V$_3$Co$_4$MoPt$_2$ (P4mm) by ML-DFT-r2SCAN => unscreened free-electron (Drude) plasma energy 3.46 eV
Lu$_3$Ni$_6$Ga$_2$ (Im$\bar{3}$m) by ML-DFT-r2SCAN => unscreened free-electron (Drude) plasma energy 2.33 eV
SrVGe3 (P63/mmc) by ML-DFT-r2SCAN => unscreened free-electron (Drude) plasma energy 2.05 eV
Sc$_8$CrNi$_6$Ir$_8$Ru (I$\bar{4}$2m) by ML-DFT-r2SCAN => unscreened free-electron (Drude) plasma energy 3.29 eV
Ta$_5$Bi$_4$ (I4/m) by ML-DFT-r2SCAN => unscreened free-electron (Drude) plasma energy 3.01 eV
Sr2AuAs (Cmcm) by ML-DFT-r2SCAN => unscreened free-electron (Drude) plasma energy 1.27 eV
TaPt$_8$Bi$_2$ (C2/m) by ML-DFT-r2SCAN => unscreened free-electron (Drude) plasma energy 2.99 eV
Cu$_2$Ni$_3$Rh$_3$C$_2$ (Pbca) by ML-DFT-r2SCAN => unscreened free-electron (Drude) plasma energy 2.90 eV